# Estimates from a network trained on simulations for materials that may not exist (not calculations)

A substitutional phosphorus impurity at the chlorine site in Ag2SnI2Cl4 [P2/c, no. 13] was studied in an ML model of the study of a defect (r2SCAN+rVV10, against HSE06's band edges) (remark: further charges may be stable), where its defect's formation energy in mid-gap, under the growth that favours it equals 2.30 eV.

Within an ML model of the study of a defect (r2SCAN, against HSE06's band edges), the oxygen self-interstitial in periclase (magnesium oxide) (remark: further charges may be stable) is found to have a defect's formation energy in mid-gap, under the growth that favours it of 3.91 eV.

Within ML-r2SCAN with HSE06 band edges, Ta on Lu's site in LuTaO4 [Pm] (in the growth that favours it most) (remark: further charges may be stable) is found to have a formation energy with Fermi level in mid gap of -2.07 eV.

Within ML-r2SCAN with HSE06 band edges, a zinc vacancy in Zn4SeO3 [P-43m, no. 215] (in the growth that favours it most) (remark: further charges may be stable) is found to have a formation energy with Fermi level in mid gap of 3.07 eV.

Within ML-r2SCAN with HSE06 band edges, Cs vacancy in CsScMo2O8 [P-3m1] (in the growth that favours it most) (remark: further charges may be stable) is found to have a formation energy with Fermi level in mid gap of 1.03 eV.

Within ML-r2SCAN+rVV10 with HSE06 band edges, a gallium-on-indium antisite in InGa2Sb3 [Cc, no. 9] (in the growth that favours it most) (remark: further charges may be stable) is found to have a formation energy with Fermi level in mid gap of -0.01 eV.

A substitutional fluorine impurity at the sulfur site in Rb2PbS2 [P21/c, no. 14] (in the growth that favours it most) was studied in ML-r2SCAN+rVV10 with HSE06 band edges (remark: further charges may be stable), where its formation energy with Fermi level in mid gap equals 0.92 eV.

Within ML-r2SCAN with HSE06 band edges, a substitutional silicon impurity at the phosphorus site in gallium phosphide [P63mc, no. 186] (in the growth that favours it most) (remark: further charges may be stable) is found to have a formation energy with Fermi level in mid gap of 0.33 eV.

Within ML-r2SCAN with HSE06 band edges, C on N's site in C17H38N4O3 [P1] (in the growth that favours it most) (remark: further charges may be stable) is found to have a formation energy with Fermi level in mid gap of 1.30 eV.

A substitutional lithium impurity at the magnesium site in Mg2OSe [I-42d, no. 122] (in the growth that favours it most) was studied in ML-r2SCAN with HSE06 band edges (remark: further charges may be stable), where its formation energy with Fermi level in mid gap equals 0.74 eV.

A substitutional aluminum impurity at the beryllium site in beryllium selenide [Fm-3m, no. 225] (in the growth that favours it most) was studied in ML-r2SCAN+rVV10 with HSE06 band edges (remark: further charges may be stable), where its formation energy with Fermi level in mid gap equals 0.37 eV.

Within ML-r2SCAN with HSE06 band edges, Cu on Si's site in Cu2CdSiO4 [Pmn21] (in the growth that favours it most) (remark: further charges may be stable) is found to have a formation energy with Fermi level in mid gap of 2.03 eV.

Interstitial Se in CsK3Li4Ti4Se12 [P3] (in the growth that favours it most) was studied in ML-r2SCAN+rVV10 with HSE06 band edges (remark: further charges may be stable), where its formation energy with Fermi level in mid gap equals 0.67 eV.

Lanthanum in an interstitial position in C7H7N2NdO8 [P-1, no. 2] was studied in an ML model of the study of a defect (r2SCAN, against HSE06's band edges) (remark: further charges may be stable), where its defect's formation energy in mid-gap, under the growth that favours it equals 4.77 eV.

Within ML-r2SCAN+rVV10 with HSE06 band edges, the barium self-interstitial in BaHgTe2 [Pmc21, no. 26] (in the growth that favours it most) (remark: further charges may be stable) is found to have a formation energy with Fermi level in mid gap of 1.91 eV.

Nickel in an interstitial position in HgBe7Te8 [Pm, no. 6] was studied in an ML model of the study of a defect (r2SCAN, against HSE06's band edges) (remark: further charges may be stable), where its defect's formation energy in mid-gap, under the growth that favours it equals 1.52 eV.

Interstitial Fe in In7GaSb8 [F-43m] was studied in an ML model of the study of a defect (r2SCAN+rVV10, against HSE06's band edges) (remark: further charges may be stable), where its defect's formation energy in mid-gap, under the growth that favours it equals 1.94 eV.

Interstitial O in PrTa3O9 [Pnma] (in the growth that favours it most) was studied in ML-r2SCAN with HSE06 band edges (remark: further charges may be stable), where its formation energy with Fermi level in mid gap equals 2.12 eV.

A molybdenum vacancy in Zn2Mo3O8 [I4/m, no. 87] (in the growth that favours it most) was studied in ML-r2SCAN with HSE06 band edges (remark: further charges may be stable), where its formation energy with Fermi level in mid gap equals 2.12 eV.

A substitutional iridium impurity at the phosphorus site in Ba3Sn2P4 [P21/c, no. 14] (in the growth that favours it most) was studied in ML-r2SCAN+rVV10 with HSE06 band edges (remark: further charges may be stable), where its formation energy with Fermi level in mid gap equals 2.48 eV.

Hydrogen in an interstitial position in Cd2PAt [I-42d, no. 122] was studied in an ML model of the study of a defect (r2SCAN+rVV10, against HSE06's band edges) (remark: further charges may be stable), where its defect's formation energy in mid-gap, under the growth that favours it equals 0.94 eV.

Within ML-r2SCAN with HSE06 band edges, O vacancy in Li14Cd2MoO12 [P-1] (in the growth that favours it most) (remark: further charges may be stable) is found to have a formation energy with Fermi level in mid gap of 0.99 eV.

A tin-on-indium antisite in MnIn2SnAs4 [I-42m, no. 121] (in the growth that favours it most) was studied in ML-r2SCAN+rVV10 with HSE06 band edges (remark: further charges may be stable), where its formation energy with Fermi level in mid gap equals -0.04 eV.

A substitutional gallium impurity at the silicon site in silicon triboride [Imma, no. 74] (in the growth that favours it most) was studied in ML-r2SCAN with HSE06 band edges (remark: further charges may be stable), where its formation energy with Fermi level in mid gap equals 0.89 eV.

Ca vacancy in CaAl2Se4 [Fddd] (in the growth that favours it most) was studied in ML-r2SCAN with HSE06 band edges (remark: further charges may be stable), where its formation energy with Fermi level in mid gap equals -0.04 eV.

A substitutional indium impurity at the hafnium site in hafnia [P21/c, no. 14] was studied in an ML model of the study of a defect (r2SCAN, against HSE06's band edges, with one trapped carrier's self-interaction removed) (remark: further charges may be stable), where its defect's formation energy in mid-gap, under the growth that favours it equals 0.13 eV.

Within an ML model of the study of a defect (r2SCAN, against HSE06's band edges), Tc on Lu's site in Lu3ScS6 [R3] (remark: further charges may be stable) is found to have a defect's formation energy in mid-gap, under the growth that favours it of 0.85 eV.

Within ML-r2SCAN with HSE06 band edges, As on Sn's site in Ga4SnO7 [Pmn21] (in the growth that favours it most) (remark: further charges may be stable) is found to have a formation energy with Fermi level in mid gap of 1.08 eV.

A substitutional beryllium impurity at the boron site in Ba3(BO3)P [P63/mmc, no. 194] (in the growth that favours it most) was studied in ML-r2SCAN with HSE06 band edges (remark: further charges may be stable), where its formation energy with Fermi level in mid gap equals 0.13 eV.

Within ML-r2SCAN with HSE06 band edges, Te vacancy in Cu2Ga2Te3S [C2] (in the growth that favours it most) (remark: further charges may be stable) is found to have a formation energy with Fermi level in mid gap of 2.06 eV.

Within ML-r2SCAN+rVV10 with HSE06 band edges, a substitutional phosphorus impurity at the sulfur site in lead(II) sulfide [P4/nmm, no. 129] (in the growth that favours it most) (remark: further charges may be stable) is found to have a formation energy with Fermi level in mid gap of 0.57 eV.

Within an ML model of the study of a defect (r2SCAN, against HSE06's band edges), astatine in an interstitial position in yttrium pyrosilicate [P21/c, no. 14] (remark: further charges may be stable) is found to have a defect's formation energy in mid-gap, under the growth that favours it of 4.74 eV.